Estimates for ideal, clean interfaces

We ran ML-r²SCAN+rVV10 on BeO(10-10) covered by Zn(0001) (remark: this method failed a lab check: work of separation) and found that its work of separation is 0.83 J/m².

We ran ML-r²SCAN+rVV10 on Ta(111) covered by Cu2SnTe3(101) and found that its work of separation is 3.32 J/m².

We ran ML-r²SCAN+rVV10 on Fd-3m Bi2Ru2O7(111) on Fm-3m Ir(111) and found that its work of separation is 2.44 J/m².

We ran ML-r²SCAN+rVV10 on P63/mmc Co(10-10) on Cmc21 K2Se3(010) (remark: this method failed a lab check: work of separation) and found that its work of separation is 2.04 J/m².

When the interface between Nb(110) and N-ended tungsten carbide-structured TaN(0001) is calculated with ML-r²SCAN+rVV10 (remark: this method has passed no lab check, and failed one on pairs that react), the work of separation is 6.22 J/m².

When Pnnm CuSe2(010) on Pnma TiSi(110) is calculated with ML-r²SCAN+rVV10, the work of separation is 2.07 J/m².

When Na3OCl(110) covered by ZrN(100) is calculated with ML-r²SCAN+rVV10 (remark: this method failed a lab check: work of separation), the work of separation is 0.84 J/m².

We ran ML-r²SCAN+rVV10 on Pt2Si3(0001) covered by Ta(100) and found that its work of separation is 4.32 J/m².

We ran ML-r²SCAN+rVV10 on KYS2(10-14) covered by Ta(100) (remark: this method failed a lab check: work of separation) and found that its work of separation is 1.22 J/m².

When I4/mmm Ba2ZnN2(110) on I-42d CuGaSe2(101) is calculated with ML-r²SCAN+rVV10, the work of separation is 1.21 J/m².

When the interface between Pd(001) and PtSi(111) is calculated with ML-r²SCAN+rVV10 (remark: this method has passed no lab check, and failed one on pairs that react), the work of separation is 3.68 J/m².

We ran ML-r²SCAN+rVV10 on RbCl(100) covered by PbS(100) and found that its work of separation is 0.24 J/m².

We ran ML-r²SCAN+rVV10 on PbSe(100) covered by Ti3SiC2(10-12) (remark: this method failed a lab check: work of separation) and found that its work of separation is 1.17 J/m².

We ran ML-r²SCAN+rVV10 on the interface between Nb(110) and TiAl-ended Ti3AlN(001) (remark: this method has passed no lab check, and failed one on pairs that react) and found that its work of separation is 3.45 J/m².

When Pm-3m Sr3SnO(100) on P6/mmm LaCu2(0001) is calculated with ML-r²SCAN+rVV10, the work of separation is 1.84 J/m².

We ran ML-r²SCAN+rVV10 on Fm-3m LaSe(100) on C2/m CoGe(100) and found that its work of separation is 1.93 J/m².

We ran ML-r²SCAN+rVV10 on TmIn3(111) covered by Cu(111) and found that its work of separation is 2.45 J/m².

When TiB2(10-11) covered by Zr(0001) is calculated with ML-r²SCAN+rVV10, the work of separation is 4.48 J/m².

We ran ML-r²SCAN+rVV10 on P21/c LaVO4(010) on Fm-3m CaO(100) and found that its work of separation is 0.71 J/m².

We ran ML-r²SCAN+rVV10 on Ni(111) on RuB2(110) (ruthenium diboride structure) (remark: this method has passed no lab check, and failed one on pairs that react) and found that its work of separation is 4.35 J/m².

When PdGe(111) covered by MnSb(10-10) is calculated with ML-r²SCAN+rVV10, the work of separation is 1.74 J/m².

We ran ML-r²SCAN+rVV10 on RuAl(111) covered by Ag(111) and found that its work of separation is 2.73 J/m².

When SmSF(001) covered by SiO2(001) (I-42d) is calculated with ML-r²SCAN+rVV10, the work of separation is 1.28 J/m².

When Pnnm CrB4(100) on P63/mcm Zr5Al3C(10-10) is calculated with ML-r²SCAN+rVV10, the work of separation is 4.66 J/m².

We ran ML-r²SCAN+rVV10 on Ba3In2O6(001) covered by Na2PtO2(010) and found that its work of separation is 0.76 J/m².

When ScVO4(101) covered by ZrSe3(001) is calculated with ML-r²SCAN+rVV10, the work of separation is 0.37 J/m².

When Fm-3m Rb2SnCl6(111) on P-3m1 Pd3P2S8(0001) is calculated with ML-r²SCAN+rVV10, the work of separation is 0.12 J/m².

We ran ML-r²SCAN+rVV10 on AgGaTe2(110) covered by TiB(001) (remark: this method failed a lab check: work of separation) and found that its work of separation is 2.22 J/m².

We ran ML-r²SCAN+rVV10 on cubic TaN(100) covered by Nb3S4(10-10) and found that its work of separation is 1.88 J/m².

When Pd3Sn(100) covered by PrCd(111) is calculated with ML-r²SCAN+rVV10, the work of separation is 3.32 J/m².

When the interface between Be(0001) and MoN(10−11) is calculated with ML-r²SCAN+rVV10 (remark: this method has passed no lab check, and failed one on pairs that react), the work of separation is 3.39 J/m².

When PbSe(110) covered by fcc Co(100) is calculated with ML-r²SCAN+rVV10 (remark: this method failed a lab check: work of separation), the work of separation is 1.79 J/m².